Neural-network predictions for possibly hypothetical materials (not calculations):

ML-r2SCAN+rVV10 gives the (20-21) facet of Mg(SH)Br (#186) a surface energy per unit area of 0.35 J/m^2.